Surrogate-model predictions

compound; symmetry; system; functional; remark; result
polar orthorhombic HfO2; Pca21; Lu-Ta pair (LuHf–TaHf); surrogate HSE06 hybrid DFT; shallow levels aren't counted; (0/+) CTL above the VBM 0.42 eV
theta-Al2O3; -; Cl-Co pair (Cl_{i}–Co_{i}); surrogate HSE06 hybrid DFT; -; binding energy E_b (neutral defects, > 0 is attractive) 2.63 eV
2H-MoS2; P63/mmc; Re-W pair (ReMo–WMo); estimated HSE06 hybrid DFT; -; binding energy E_b ((Re_{Mo}-W_{Mo})^{0} from Re_{Mo}^{0} + W_{Mo}^{0}, > 0 is attractive) -0.17 eV
m-O2Zr; -; Al-O pair (Al_{Zr}–O_{i}); surrogate HSE06 hybrid DFT; shallow levels aren't counted; (+/2+) CTL below the CBM 4.63 eV
zinc-blende InP; -; F-vacancy pair (FP–VP); ML-HSE06 hybrid DFT; shallow levels aren't counted; (0/+) CTL above the VBM 1.11 eV
alpha-quartz O2Si; -; Ag-Ge pair (AgSi–GeSi); surrogate HSE06 hybrid DFT; -; binding energy E_b ((Ag_{Si}-Ge_{Si})^{+} from Ag_{Si}^{+} + Ge_{Si}^{0}, > 0 is attractive) 0.18 eV
α-quartz GeO2; -; Se-Zn pair (SeO–ZnGe); estimated HSE06 hybrid DFT; -; binding energy E_b ((Se_{O}-Zn_{Ge})^{0} from Se_{O}^{0} + Zn_{Ge}^{0}, > 0 is attractive) 2.99 eV
HfZrO4; Pc; Mn on Hf's site next to Sc on Zr's site, an ordered alloy; surrogate HSE06 hybrid DFT; -; binding energy E_b ((Mn_{Hf}-Sc_{Zr})^{4-} from Mn_{Hf}^{3-} + Sc_{Zr}^{-}, > 0 is attractive) -0.35 eV
cubic diamond (C); -; C-O pair (C_{i}–O_{i}); ML-predicted HSE06 hybrid DFT; -; binding energy E_b (E_F at midgap, > 0 is attractive) 3.45 eV
GaAs; F-43m; W migration by the interstitial mechanism, zinc-blende, charge +2; ML-predicted r2SCAN meta-GGA; -; migration barrier 1.17 eV
NiSi2; Fm-3m; Ca migration by the vacancy mechanism, fluorite-type, on Si's site, paired with a vacancy of Si; surrogate r2SCAN meta-GGA; -; migration barrier 2.13 eV
wurtzite ZnO; P63mc; S on O's site next to Sn on Zn's site; ML-predicted HSE06 hybrid DFT; -; binding energy E_b (neutral defects, > 0 is attractive) -0.01 eV
3C-CSi; F-43m; In-F pair (In_{C}–F_{i}); estimated HSE06 hybrid DFT; -; binding energy E_b (E_F at the CBM, > 0 is attractive) 0.12 eV
wurtzite GaN; -; C-O pair (C_{N}–O_{i}); estimated HSE06 hybrid DFT; -; binding energy E_b ((C_{N}-O_{i})^{-} from C_{N}^{-} + O_{i}^{0}, > 0 is attractive) 0.52 eV
beta-Si3N4; P63/m; Al on Si's site next to Ga on N's site; estimated HSE06 hybrid DFT; shallow levels aren't counted; (−/0) CTL above the VBM 2.88 eV
YOF; R-3m; Re migration by the vacancy mechanism, rhombohedral, on Y's site, paired with a vacancy of Y, charge +1; surrogate HSE06 hybrid DFT; -; migration barrier 3.65 eV
diamond-cubic Ge; Fd-3m; Bi-Cl pair (Bi_{Ge}–Cl_{i}); ML-estimated HSE06 hybrid DFT; shallow levels aren't counted; (+/2+) CTL below the CBM 0.42 eV
diamond cubic Si; Fd-3m; interstitial Be next to interstitial Cr; ML-predicted HSE06 hybrid DFT; -; binding energy E_b (neutral defects, > 0 is attractive) 0.85 eV
rutile TiO2; P42/mnm; Al on Ti's site next to interstitial Ni; ML-HSE06 hybrid DFT; shallow levels aren't counted; (−/0) CTL below the CBM 0.53 eV
Ga2O3; C2/m; Pd migration by the interstitial mechanism, β-phase, charge 0; ML-estimated r2SCAN meta-GGA; -; migration barrier 0.36 eV
B1 MgO; -; C-Y pair (CO–YMg); ML-predicted HSE06 hybrid DFT; shallow levels aren't counted; (−/0) CTL below the CBM 2.73 eV
GaP; F-43m; Si migration by the interstitial mechanism, zinc-blende, charge +1; ML-r2SCAN meta-GGA; -; migration barrier 0.95 eV
CuAu-I ordered InGaAs2; P-4m2; C on As's site next to K on In's site, an ordered alloy; surrogate HSE06 hybrid DFT; -; binding energy E_b (neutral defects, > 0 is attractive) 0.71 eV
bixbyite O3Y2; -; P-H pair (P_{Y}–H_{i}); ML-estimated HSE06 hybrid DFT; -; binding energy E_b ((P_{Y}-H_{i})^{-} from P_{Y}^{0} + H_{i}^{-}, > 0 is attractive) 1.13 eV
NTa; P-6m2; Li–vacancy pair moving on the N sublattice, WC-type; ML-estimated r2SCAN meta-GGA; -; migration barrier 4.49 eV
2H-WSe2; P63/mmc; Mg on W's site next to Na on W's site; ML-HSE06 hybrid DFT; -; binding energy E_b ((Mg_{W}-Na_{W})^{0} from Mg_{W}^{0} + Na_{W}^{0}, > 0 is attractive) 1.84 eV
A-type La2O3; -; Hf-Ta pair (HfLa–TaLa); surrogate HSE06 hybrid DFT; shallow levels aren't counted; (+/3+) CTL above the VBM 4.38 eV